Machine-learning estimates, not calculations

We ran estimated r2SCAN+rVV10 on Zn(0001) on B-ended ScB2(11−21) (aluminium diboride structure) (remark: this method has passed no lab check, and failed one on pairs that react) and found that its work of separation is 2.5 J/m². When rock-salt PaAs(100)/fcc Au(111) is calculated with estimated r2SCAN+rVV10, the work of separation is 2 J/m². When P63/mcm Zr5Al3C(10-11) on Pnma PtSi(101) is calculated with estimated r2SCAN+rVV10, the work of separation is 3.6 J/m². When rhombohedral LaAlO3(11-20)/orthorhombic BiVO4(010) is calculated with estimated r2SCAN+rVV10, the work of separation is 1 J/m². When monoclinic ScNbO4(110)/tetragonal InGaAs2(100) [zincblende (110)] is calculated with estimated r2SCAN+rVV10, the work of separation is 0.5 J/m². When AuCu3-type TmIn3(110)/NaCl-type TbTe(100) is calculated with estimated r2SCAN+rVV10, the work of separation is 1.1 J/m². We ran estimated r2SCAN+rVV10 on wurtzite-derived Mg2PN3(100)/tetragonal Cu2CdSiTe4(110) and found that its work of separation is 0.7 J/m². We ran estimated r2SCAN+rVV10 on Ce(111) in contact with MoO2(100) (tugarinovite type) (remark: this method has passed no lab check, and failed one on pairs that react) and found that its work of separation is 2.9 J/m². When tetragonal Nb5Si3(110)/skutterudite IrAs3(110) is calculated with estimated r2SCAN+rVV10 (remark: this method failed a lab check: work of separation), the work of separation is 3.7 J/m². When Ce(111) on VN(110) (rock salt structure) is calculated with estimated r2SCAN+rVV10 (remark: this method has passed no lab check, and failed one on pairs that react), the work of separation is 3.8 J/m². When cubic HfB12(111)/α-Ti3SiC2(0001) is calculated with estimated r2SCAN+rVV10, the work of separation is 8.3 J/m². When monoclinic Ta2Se3(10-1)/cubic Ta3Al2C(100) is calculated with estimated r2SCAN+rVV10, the work of separation is 1.6 J/m².